Estimates, from a fitted model

For each compound: ML-estimated band gap [electronvolts]; ML-estimated thermal conductivity λ [W/(m K)]; ML-estimated electronic permittivity
Gd0.8Nd1.2Tc2O7 [Fd-3m, No. 227] | 1.31 2.39 5.8
Ca0.05Zn1.95TeBr2O3 | 4.06 1.27 3.57
Pr3RuBr3 | 0.61 0.81 8.1
Cu1.824Ag0.096Zn0.98Ge0.18Si0.85Se4 | 1.96 1.41 7.4
Sr2B3H13O13 | 6.67 1.41 2.47
C4Se0.94S0.06Br4 | 2.21 1.49 4.00
BaScAgS3 [Cmcm, No. 63] | 2.23 1.11 6.4
Na8TiCd2Sn4Se16 | 1.79 0.56 6.0
Ni2Te2.91Se0.09O8 | 3.78 2.00 4.29
aluminum monosulfide | 2.64 11.6 5.9
CsRb2YI6 | 3.81 0.457 3.17
NaPbSbS4 | 1.84 0.77 6.9
Ca5Zr6Cu3GeO22 | 2.89 2.25 4.09
Ba9Sc2P3O17F5 | 5.60 1.30 2.95
CdCu2(PS3)2 | 2.41 1.18 6.3
Tl3GeCl5 | 3.17 0.363 4.56
YVSb | 0.27 4.72 13.7
Cs2AgBi(ICl2)2 | 2.42 0.326 4.58
Be0.6Zn0.4Te | 2.76 11.8 7.0
PbS5Tb2 | 1.50 1.10 8.5
Ca2GaBrO3 | 4.64 3.05 3.46
Zn0.95Cd0.05Te [F-43m, No. 216] | 2.23 6.5 7.2
K3WClO4 | 5.14 1.29 2.55
Y0.9Ag3Sb0.1S3 | 1.81 0.412 7.3